Surrogate-model predictions

RuAl (110)/Tl (101̄1) stack
functional: estimated r2SCAN+rVV10
work of separation: 2.1 J m⁻²

Ir₂P (100)/Ba₃V₂O₈ (011̄2) stack
functional: estimated r2SCAN+rVV10
remark: this method failed a lab check: work of separation
work of separation: 1 J m⁻²

R-3m Bi(01-12) on Fm-3m ZrB12(100)
functional: estimated r2SCAN+rVV10
work of separation: 1.5 J m⁻²

LaTe (100)/NbAs₂ (101̄) stack
functional: estimated r2SCAN+rVV10
work of separation: 1.6 J m⁻²

Pnma TiSi(001) on P63/mmc La(0001)
functional: estimated r2SCAN+rVV10
work of separation: 2.7 J m⁻²

MoB₂ (011̄2)/Cu₃AsS₄ (010) stack
functional: estimated r2SCAN+rVV10
remark: this method failed a lab check: work of separation
work of separation: 2.5 J m⁻²

Li (110)/Ta-terminated Ta₂AlC (0001) stack
functional: estimated r2SCAN+rVV10
remark: this method has passed no lab check, and failed one on pairs that react
work of separation: 2.3 J m⁻²

Sr₂Ru₃O₁₀ (100)/Pt (100) stack
functional: estimated r2SCAN+rVV10
work of separation: 1.5 J m⁻²

Im-3m Li(110) on Cmcm YGe(111)
functional: estimated r2SCAN+rVV10
work of separation: 1.4 J m⁻²

Y₂C₃ (100)/AlInAs₂ (001) [zincblende (100)] stack
functional: estimated r2SCAN+rVV10
remark: this method failed a lab check: work of separation
work of separation: 2 J m⁻²

Mg₃Nb₆O₁₁ (101̄0)/MoO₃ (100) stack
functional: estimated r2SCAN+rVV10
work of separation: 1.9 J m⁻²

Mg₃Sb₂ (0001)/BaMg₂Sb₂ (0001) stack
functional: estimated r2SCAN+rVV10
work of separation: 1.3 J m⁻²